# Learned estimates of DFT results for materials that may not exist

When the (1 0 0) surface plane of tetragonal LiBSe2 (space group I-42d, tetragonal) (from the bulk band edges) is calculated with ML-HSE06, the electron affinity (EA) is 3.10 eV.
We ran ML-r²SCAN on the (1 2 0) surface plane of triclinic K2La2B2P4O16(OH)2 (space group P-1, triclinic) (from the bulk band edges) and found that its electron affinity (EA) is 1.57 eV.
We ran ML-HSE06 on the (1 0 0) surface plane of cubic ordered GaSb0.125As0.875 (space group F-43m, cubic) (from the bulk band edges) and found that its electron affinity (EA) is 3.96 eV.
We ran ML-HSE06 on the (01-12) surface plane of rhombohedral MgSiO3 (space group R-3, rhombohedral) (from the bulk band edges) and found that its electron affinity (EA) is -0.22 eV.